Machine-learning estimates, not calculations

GaN, Ga_i–Fe_i / ML-estimated HSE06 / E_b ((Fe_i–Ga_i)[+] from Fe_i[0] + Ga_i[+], positive = bound): 0.83 eV
rutile SnO2 (P42/mnm), As on O's site next to interstitial Co / ML-HSE06 (remark: shallow levels aren't counted) / (3+/2+) thermodynamic transition level below the conduction band edge: 1.86 eV
bixbyite In2O3 (Ia-3), Sr on In's site next to Sr on In's site / ML-predicted HSE06 (remark: shallow levels aren't counted) / (0/−) thermodynamic transition level above the valence band edge: 1.02 eV
Si, Mn_i–Te_Si / estimated HSE06 (remark: shallow levels aren't counted) / (2+/+) thermodynamic transition level above the valence band edge: 0.3 eV
GaAs (F-43m), Co migration by the interstitial mechanism, zinc-blende, charge +2 / surrogate HSE06 / migration barrier: 0.55 eV
low quartz (SiO2), C_i–Ga_Si / ML-HSE06 / E_b ((Ga_Si–C_i)[0] from Ga_Si[−] + C_i[+], positive = bound): 1.67 eV
β-Si3N4, P_N–O_N / surrogate HSE06 / E_b ((O_N–P_N)[3−] from O_N[3−] + P_N[0], positive = bound): 0.87 eV
4H-SiC (P63mc, #186), vanadium atom occupying a C lattice site next to a Sb atom occupying a Si lattice site / ML-estimated HSE06 / E_b ((Sb_Si–vanadium_C)[2+] from Sb_Si[+] + vanadium_C[+], positive = bound): -0.09 eV
CuAu-I ordered GaInAs2, Li_i–Be_In, an ordered alloy / estimated HSE06 / E_b (E_F at midgap, positive = bound): 0.3 eV
AlN, Co_i–Mg_Al / ML-estimated HSE06 (remark: shallow levels aren't counted) / (+/0) thermodynamic transition level above the valence band edge: 2.26 eV
C (Fd-3m, #227), Li_i–N_C / ML-predicted HSE06 (remark: shallow levels aren't counted) / (2+/+) thermodynamic transition level above the valence band edge: 1.07 eV
tetragonal TiSrO3 (I4/mcm, #140), F_O–Ag_Ti / ML-HSE06 / E_b ((Ag_Ti–F_O)[2+] from Ag_Ti[+] + F_O[+], positive = bound): 0.27 eV
fluorite CaF2, Vac_Ca–Y_Ca / ML-predicted HSE06 / E_b ((Y_Ca–Vac_Ca)[+] from Y_Ca[+] + Vac_Ca[0], positive = bound): 0.3 eV
beta-Ga2O3, C_Ga–Al_Ga / estimated HSE06 / E_b ((Al_Ga–C_Ga)[2+] from Al_Ga[0] + C_Ga[2+], positive = bound): 0.06 eV
zircon-type HfSiO4, Te interstitial migration, charge state 0 / ML-predicted r2SCAN / migration barrier: 0.37 eV
h-BN (P63/mmc, #194), H_i–Sr_B / ML-estimated HSE06 (remark: shallow levels aren't counted) / (+/0) thermodynamic transition level above the valence band edge: 0.91 eV
GaP, I_P–C_P / ML-predicted HSE06 / E_b ((C_P–I_P)[+] from C_P[−] + I_P[2+], positive = bound): 0.72 eV
cubic Sc2O3 (Ia-3), F on O's site next to Te on O's site / ML-predicted HSE06 / E_b (neutral defects, positive = bound): 0.64 eV
fluorite CeO2, Mo_Ce–Mg_Ce / ML-HSE06 / E_b ((Mg_Ce–Mo_Ce)[2−] from Mg_Ce[2−] + Mo_Ce[0], positive = bound): 0.3 eV
wurtzite BeO (P63mc, #186), Vac_Be–Ti_Be / ML-estimated HSE06 / E_b ((Ti_Be–Vac_Be)[2−] from Ti_Be[0] + Vac_Be[2−], positive = bound): 0.53 eV
HfO2 (Pca21), S on O's site next to interstitial H / ML-predicted HSE06 / E_b ((S_O–H_i)[7+] from S_O[6+] + H_i[+], positive = bound): -0.67 eV
cubic Y2O3 (Ia-3, #206), Te_O–Ge_Y / ML-predicted HSE06 / E_b ((Ge_Y–Te_O)[5+] from Ge_Y[+] + Te_O[4+], positive = bound): 0.68 eV
θ-Al2O3 (C2/m, #12), In_Al–As_O / ML-estimated HSE06 (remark: shallow levels aren't counted) / (+/0) thermodynamic transition level above the valence band edge: 2.43 eV
ZrHfO4 (Pc, #7), Ti_Hf–Mn_Zr, an ordered alloy / ML-estimated HSE06 (remark: shallow levels aren't counted) / (0/−) thermodynamic transition level above the valence band edge: 1.94 eV